Surrogate-model predictions

At the ML-predicted HSE06 level, Sn on Hf's site next to interstitial Be in monoclinic HfO2 in P21/c shows an energy released by the reaction Sn_Hf(0) + Be_i(+2) → Sn_Hf–Be_i(+2) of 0.22 eV.